Surrogate-model predictions

With ML-estimated HSE06, we obtain for the Li_Mg-Se_O pair in rock-salt MgO a fixed-charge binding energy for Li_Mg(-1) + Se_O(0) → Li_Mg–Se_O(-1) of 0.37 eV.